Surrogate-model predictions (not first-principles results)

According to ML-r2SCAN, the (10-12) CaNbN2 surface (P63/mmc) has a surface energy per unit area of 1.39 J m⁻².
According to ML-r2SCAN with hybrid band edges, a-Al$_{2}$Mg$_{2}$O$_{5}$/GaP (remark: a learned potential made the glass; this method failed a lab check) has a conduction band offset (CBO, Al$_{2}$Mg$_{2}$O$_{5}$ relative to GaP) of 1.44 eV.
According to ML-r2SCAN, TaY$_{3}$N$_{4}$ (C2/c) has an estimated energy gap of 0.00 eV.
At the ML-r2SCAN level, Mg in Ru at 900 K shows a free energy of grain boundary segregation of -0.56 eV.
At the ML-r2SCAN level, a neutral missing Fe atom (v$_{Fe}$) in FeTiSb (Pnma) (Fe-rich) shows an energy of formation of 0.01 eV.
According to ML-r2SCAN and PBEsol+U, MnTlSb$_{3}$S$_{6}$ (P4/nbm) has an ε(0) of 34.7.
At the ML-HSE06+SOC level, Si0.1875Ge0.8125/Si0.6875Ge0.3125 on Si(001) (remark: this method failed a lab check) shows a conduction-band edge of Si$_{0.6875}$Ge$_{0.3125}$ above that of Si$_{0.1875}$Ge$_{0.8125}$ of -0.20 eV.
According to ML-r2SCAN+rVV10 with HSE06 band edges, monolayer GaTe on Ca2N (remark: this method failed a lab check) has an n-type SBH of 0.48 eV.